Estimates for ideal, clean interfaces

When Pnnm In4Te3(010) deposited on P-4m2 InGaSb2(001) [zincblende (100)] is calculated with ML-r2SCAN+rVV10, the separation work is 0.39 J m⁻².
We ran ML-r2SCAN+rVV10 on Fm-3m InTe(111) deposited on C2/m Sr2Ru3O10(100) and found that its separation work is 1.26 J m⁻².
We ran ML-r2SCAN+rVV10 on P-3m1 CaZn2P2(0001) deposited on I-42d CuInS2(110) and found that its separation work is 0.63 J m⁻².
We ran ML-r2SCAN+rVV10 on Pm-3m Pd3Sn(111) on Fm-3m YH2(111) and found that its separation work is 2.18 J m⁻².
When Pnma Ru2Si(001) deposited on Pnma ZrPtGe(001) is calculated with ML-r2SCAN+rVV10, the separation work is 3.82 J m⁻².
When P-6m2 MoC(11-20) deposited on P63/mmc Nb2AlC(0001) is calculated with ML-r2SCAN+rVV10, the separation work is 5.17 J m⁻².
We ran ML-r2SCAN+rVV10 on R-3m Ti5Al2C3(0001) deposited on P21 Te2O5(001) (remark: this method failed a lab check: work of separation) and found that its separation work is 3.94 J m⁻².
We ran ML-r2SCAN+rVV10 on C2/m TaSb2(20-1) deposited on Fm-3m LaMg3(100) and found that its separation work is 2.12 J m⁻².
When I4/mcm Ta5Si3(211) on Cmcm Zr3AlN(001) is calculated with ML-r2SCAN+rVV10, the separation work is 3.52 J m⁻².
When Fd-3m LaPt2(100) on Cmcm NbB(111) is calculated with ML-r2SCAN+rVV10, the separation work is 3.37 J m⁻².
We ran ML-r2SCAN+rVV10 on F-43m YNiSb(110) on Cmce P(010) and found that its separation work is 1.19 J m⁻².
When Fd-3m HfW2(100) deposited on P42/nmc ZrO2(100) is calculated with ML-r2SCAN+rVV10 (remark: this method failed a lab check: work of separation), the separation work is 2.71 J m⁻².
We ran ML-r2SCAN+rVV10 on I-4 ZnAl2Se4(100) on I4/mmm Sr4As2O(001) and found that its separation work is 0.38 J m⁻².
When Li(110)/spinel-structured ZnGa2O4(001) is calculated with ML-r2SCAN+rVV10 (remark: this method failed a lab check: a work of adhesion's change between two substrates), the ideal work of separation (W_sep) is 2.09 J m⁻².
When CuPd(110)/Ti-ended Mn5Si3-structured Ti5Si3(0001) is calculated with ML-r2SCAN+rVV10 (remark: this method has passed no lab check, and failed one on pairs that react), the ideal work of separation (W_sep) is 3.97 J m⁻².
When Fdd2 Ag2O3(010) on P42/mnm NiF2(100) is calculated with ML-r2SCAN+rVV10, the separation work is 0.77 J m⁻².
When P63/mcm Zr5Al3C(0001) deposited on P-3m1 La2O2Se(0001) is calculated with ML-r2SCAN+rVV10 (remark: this method failed a lab check: work of separation), the separation work is 1.58 J m⁻².
When R-3m HgIn(01-12) on Fm-3m HoTe(100) is calculated with ML-r2SCAN+rVV10, the separation work is 1.15 J m⁻².
When P3121 GaPO4(0001) on P-3m1 MgCl2(0001) is calculated with ML-r2SCAN+rVV10, the separation work is 0.15 J m⁻².
We ran ML-r2SCAN+rVV10 on Fe(110)/lithium niobate-structured LiTaO3(11−20) (remark: this method failed a lab check: a work of adhesion's change between two substrates) and found that its ideal work of separation (W_sep) is 1.76 J m⁻².
When P63/mmc CrSb(10-10) deposited on I4/mmm La2BiO2(103) is calculated with ML-r2SCAN+rVV10, the separation work is 0.77 J m⁻².
When Im-3m Li(110) deposited on Cmc21 Y3GaO6(110) is calculated with ML-r2SCAN+rVV10 (remark: this method failed a lab check: work of separation), the separation work is 1.25 J m⁻².
We ran ML-r2SCAN+rVV10 on P63/mmc Lu(10-11) on P21/m TaSe3(10-1) and found that its separation work is 3.04 J m⁻².
When Pnma PtGe(011) deposited on P63/mmc PdTe(10-10) is calculated with ML-r2SCAN+rVV10, the separation work is 1.47 J m⁻².
We ran ML-r2SCAN+rVV10 on P6222 NbSi2(10-10) deposited on P4132 Mo3Al2C(110) and found that its separation work is 4.1 J m⁻².
When F-43m ZnTe(110) on Pnma GdAlO3(001) is calculated with ML-r2SCAN+rVV10, the separation work is 0.59 J m⁻².
We ran ML-r2SCAN+rVV10 on P63/mmc SrIn2P2(0001) on R-3m Bi2Se3(0001) and found that its separation work is 0.89 J m⁻².
When Pt(111)/δ-MoN-structured MoN(0001) is calculated with ML-r2SCAN+rVV10 (remark: this method has passed no lab check, and failed one on pairs that react), the ideal work of separation (W_sep) is 2.84 J m⁻².
When Fm-3m CoSi2(111) deposited on R-3m RbTmO2(10-11) is calculated with ML-r2SCAN+rVV10 (remark: this method failed a lab check: work of separation), the separation work is 0.64 J m⁻².
When P6/mmm YB2(10-11) deposited on Fm-3m KBr(110) is calculated with ML-r2SCAN+rVV10 (remark: this method failed a lab check: work of separation), the separation work is 0.59 J m⁻².
We ran ML-r2SCAN+rVV10 on Fm-3m PtSn2(110) on I-42d CuInS2(110) (remark: this method failed a lab check: work of separation) and found that its separation work is 0.73 J m⁻².
We ran ML-r2SCAN+rVV10 on TiN(001) on Ti-ended Ti2SC(0001) (211 MAX structure) (remark: this method has passed no lab check, and failed one on pairs that react) and found that its ideal work of separation (W_sep) is 2.83 J m⁻².